amorphous 73.7HfO2-17Al2O3-9.4TiO2 (mol%) was studied in ML-r2SCAN+rVV10 (remark: a learned potential made the glass), where its energy of formation equals -3.56 eV per atom. Ba2ZnBiSb [P-1] was studied in ML-r2SCAN+rVV10, where its shear modulus G equals 15.7 GPa. Within ML-HSE06 hybrid DFT, Ga3ScYP3O16 [P21/m] is found to have an estimated electronic band gap of 5.74 eV. I41/a CaWO4(001) on P63/mmc WSe2(0001) was studied in ML-r2SCAN+rVV10 with HSE06 band edges, where its VBO (film relative to the substrate) equals -3.44 eV. Within an ML model of a dielectric-dependent hybrid+SOC, the β-Al0.5In0.25Ga1.25O3/β-(Al0.375Ga0.625)2O3 heterojunction, coherently strained to (010)-oriented β-In2O3 (remark: this method failed a lab check) is found to have a VBO (first layer relative to the second layer) of 0.09 eV. The (001) surface of YAu2ZnAl [I-4m2] was studied in ML-r2SCAN meta-GGA, where its work function φ equals 3.75 eV. Within ML-r2SCAN+rVV10 on a learned potential's paths, V_{Se} migration in Bi4La2Te3Se6 [Pnma] (ion charge: -2, path: the easiest) is found to have a migration energy ΔE_m of 0.88 eV. Within ML-r2SCAN+rVV10 with HSE06 band edges, the InSb(110) [F-43m]/CaZnTe2(100) [P-4m2] [zincblende (110)] heterointerface, coincidence cell 2 is found to have a VBO (film relative to the substrate) of 0.99 eV. Within ML-r2SCAN meta-GGA, a neutral B monovacancy in FeCr10Al6B7 [P31m] (B-rich) is found to have a ΔE_f of 1.83 eV. the InAsSb (Sb content 75%)/GaAsP (P content 56.25%) heterojunction, coherently strained to (110)-oriented GaP was studied in ML-HSE06+SOC (remark: this method failed a lab check), where its CBO (second layer relative to the first layer) equals 1.10 eV. Within ML-r2SCAN and HSE06, Ni12Cd3SrO16 [P1] is found to have a static dielectric constant ε_0 of 14.8. NbAu2(10-11) [P6/mmm] grown on ScTaO4(010) [P2/c] was studied in ML-r2SCAN+rVV10 (remark: this method failed a lab check), where its work per unit area to separate the interface into two free surfaces equals 1.26 J m-2.